Calculated results with some random noise added

{"compound": "ferroelectric orthorhombic hafnium(IV) oxide", "system": "vacancy–Mg complex (V_O–Mg_Hf)", "method": "approximate hybrid DFT (HSE06)", "remark": "the host may rearrange around Mg_Hf–v_O(+2)", "trap level Et − Ev (2+/0) [eV]": 1.11}
{"compound": "wurtzite GaN", "space_group": "P63mc", "system": "Li on Ga's site next to Mg on Ga's site", "method": "approximate hybrid DFT (HSE06)", "trap level Et − Ev (−/2−) [eV]": 1.32}
{"compound": "α-Al2O3", "space_group": "R-3c", "system": "C on O's site next to a vacancy of O", "method": "approximate hybrid DFT (HSE06)", "trap level Et − Ev (2+/+) [eV]": 2.51}